Machine-learning estimates, not calculations

| Formula | Case | Functional | E$_{bind}$ (energy released on pairing) for Fermi level at the conduction band minimum [eV] |
|---|---|---|---|
| m-hafnium dioxide | potassium–lanthanum defect pair ($\mathrm{K_{i}}$–$\mathrm{La_{Hf}}$) | surrogate HSE06 hybrid DFT | 0.14 |